{"formula": "rhombohedral In3Se2", "sg": "R-3m, No. 166", "xc": "ML-PBEsol", "bulk resistivity at room temperature [micro-ohm cm]": 35.3}
{"formula": "cubic MnGaGe", "sg": "Fm-3m, No. 225", "xc": "ML-r²SCAN", "bulk resistivity at room temperature [micro-ohm cm]": 38.1}
{"formula": "tetragonal ZnZr2N3", "sg": "I4mm, No. 107", "xc": "ML-r²SCAN", "bulk resistivity at room temperature [micro-ohm cm]": 42.1}
{"formula": "NbNB", "sg": "Cmcm", "xc": "ML-PBEsol", "bulk resistivity at room temperature [micro-ohm cm]": 14.3}
{"formula": "orthorhombic Pd6PtIn2", "sg": "Fmmm, No. 69", "xc": "ML-PBEsol+SOC", "bulk resistivity at room temperature [micro-ohm cm]": 6.7}
{"formula": "monoclinic W5Se6", "sg": "C2/m, No. 12", "xc": "ML-r²SCAN", "bulk resistivity at room temperature [micro-ohm cm]": 216}
{"formula": "cubic TiMgPt2", "sg": "Fm-3m, No. 225", "xc": "ML-r²SCAN", "bulk resistivity at room temperature [micro-ohm cm]": 27.4}
{"formula": "Co5Ge", "sg": "P-3m1", "xc": "ML-PBEsol", "bulk resistivity at room temperature [micro-ohm cm]": 13.4}